ML-r2SCAN+rVV10 predicts that a (100)-oriented LiVS2O7 surface (space group P2_1, No. 4) has an ionization energy of 6.09 eV.

ML-r2SCAN gives the (121) surface of Sr4HgF10 (space group I4/m) an ionization energy of 7.56 eV.

ML-r2SCAN gives a (001)-oriented Tl2CuI3 surface (space group Pnma, No. 62) an ionization energy of 4.93 eV.

ML-r2SCAN predicts that a (010)-oriented RbAgSe3 surface (space group Cmc2_1, No. 36) has an ionization energy of 3.37 eV.

ML-r2SCAN+rVV10 gives the (0001) surface of KLaTe2 (space group R-3m) an ionization energy of 2.66 eV.

ML-r2SCAN predicts that the (011) surface of Sc2SeS2 (space group Immm) has an ionization energy of 6.28 eV.

ML-r2SCAN+rVV10 gives a (001)-oriented Cr2O3 surface (space group P2_1, No. 4) an ionization energy of 5.04 eV.

ML-r2SCAN+rVV10 gives a (101)-oriented NpReO6 surface (space group P-42_1m, No. 113) an ionization energy of 7.21 eV.

ML-r2SCAN predicts that a (11-1)-oriented LaCuS2 surface (space group P2_1/c, No. 14) has an ionization energy of 4.78 eV.

ML-r2SCAN gives a (001)-oriented Tl2Bi4Se7 surface (space group P2_1/m, No. 11) an ionization energy of 5.41 eV.

ML-r2SCAN+rVV10 predicts that the (100) surface of Na3Sc2InSe6 (space group P1) has an ionization energy of 5.45 eV.

ML-r2SCAN predicts that a (01-12)-oriented ScAsO4 surface (space group P3_121, No. 152) has an ionization energy of 7.89 eV.

ML-r2SCAN predicts that the (001) surface of Cs3ReO5 (space group P212121) has an ionization energy of 3.83 eV.

ML-r2SCAN gives a (001)-oriented Mn2GeO5 surface (space group I4_1/a, No. 88) an ionization energy of 6.41 eV.

ML-r2SCAN gives a (10-14)-oriented Rb7NaSn8O12 surface (space group R32, No. 155) an ionization energy of 2.95 eV.

ML-r2SCAN gives a (111)-oriented Y3(BO3)S3 surface (space group P-1, No. 2) an ionization energy of 5.65 eV.

ML-r2SCAN predicts that a (010)-oriented Ge6Te2F12 surface (space group P2_1/c, No. 14) has an ionization energy of 6.25 eV.

ML-r2SCAN+rVV10 gives a (111)-oriented Cs2KInCl6 surface (space group Fm-3m, No. 225) an ionization energy of 5.80 eV.

ML-r2SCAN gives a (01-11)-oriented SrMg2Sb2 surface (space group P-3m1, No. 164) an ionization energy of 4.06 eV.

ML-r2SCAN predicts that the (100) surface of Ca2Si5O12 (space group P21) has an ionization energy of 6.48 eV.

ML-r2SCAN gives the (100) surface of C9H11Cd2NO13 (space group P-1) an ionization energy of 6.67 eV.

ML-r2SCAN+rVV10 predicts that a (010)-oriented CuHg2TlS4 surface (space group Pmn2_1, No. 31) has an ionization energy of 5.33 eV.

ML-r2SCAN+rVV10 gives a (010)-oriented Mg2Zn4Hg3Se9 surface (space group C222_1, No. 20) an ionization energy of 6.06 eV.

ML-r2SCAN+U+rVV10 predicts that the (101) surface of Y11Nb3O24 (space group P-1) has an ionization energy of 6.31 eV.